# Approximate values from a learned model for real and hypothetical materials (not simulated directly)

Task: estimate the ML-r2SCAN+rVV10 result for amorphous N78Al14Zr8 oxide (remark: a learned potential made the glass).
Answer: tensile modulus 43.2 GPa

Task: estimate the ML-HSE06 result for a germanium monovacancy (VGe) in ZnGeP2 (space group I-42d, #122) (remark: further charges may be stable).
Answer: E(0/+) - E_VBM 0.34 eV

Task: estimate the ML-r2SCAN+rVV10 with HSE06 band edges result for a RbDyS2(10-14) [R-3m]/gadolinium tantalate (001) [P2/c] stack (remark: 4f levels left out).
Answer: valence band offset of RbDyS2 with respect to GdTaO4 2.57 eV

Q: What does ML-r2SCAN+rVV10 with HSE06 band edges give for 1L phosphorene/aluminum(111) (remark: this method failed a lab check)?
A: The Schottky barrier to the conduction band is 0.41 eV.

Task: estimate the ML-r2SCAN+rVV10 result for In5Ga5As6Se6 (space group Pmm2).
Answer: compression modulus 45.2 GPa

Task: estimate the ML-PBEsol result for the iron silicide FeSi2 (space group I4/mcm, #140).
Answer: ρ(300 K) 33.9 uOhm cm

Task: estimate the ML-r²SCAN result for the tin tungsten platinum oxide Sn2WPtO8 (space group Pnma, #62).
Answer: compression modulus 189 GPa

Task: estimate the ML-r²SCAN result for the bismuth gallium molybdenum oxide Bi3GaMo2O12 (space group C2/c, #15).
Answer: compression modulus 69 GPa

Q: What does an ML model of the study of adsorption in HSE06+D4 (starting from r2SCAN's structures) give for the (20-1) O4Zr3Ga8 surface (space group C2/m, #12)?
A: The energy of adsorption of CO from the D4-corrected HSE06 hybrid functional is -0.95 eV.

Q: What does ML-r2SCAN+U give for trirutile Ta2CoO6 (evaluated at temperature T = 300 K)?
A: The isotopically pure lattice thermal conductivity is 6.1 W/(m K).

Q: What does an ML model of a dielectric-dependent hybrid + spin-orbit coupling give for LaLuO3/BiGaO3 on GdScO3(001) (remark: this method failed a lab check)?
A: The valence band offset of LaLuO3 with respect to BiGaO3 is -0.41 eV.

Q: What does ML-r²SCAN give for Th3ZrAl11 intermetallic (space group Pm, #6)?
A: The Drude plasma frequency is 3.22 eV.

Q: What does ML-r²SCAN give for Cu2Pu3MnZr6O2 (space group P4mm, #99)?
A: The predicted band gap is 0.00 eV.

Q: What does ML-r2SCAN+rVV10 with HSE06 band edges give for a carbon dopant on a phosphorus site (CP) in SiP2 (space group Pbam, #55) (remark: further charges may be stable)?
A: The E(−/0) - E_VBM is 0.72 eV.

Q: What does ML-r2SCAN with HSE06 band edges give for Ta5Si3 on ZnO(0001) (remark: this method failed a lab check)?
A: The Schottky barrier to the conduction band is -0.62 eV.

Q: What does ML-HSE06 + spin-orbit coupling give for GaAs1−xPx (x = 0.5)/aluminum phosphide grown on GaAs(110) (remark: this method failed a lab check)?
A: The conduction band offset of AlP with respect to GaAs0.5P0.5 is -0.38 eV.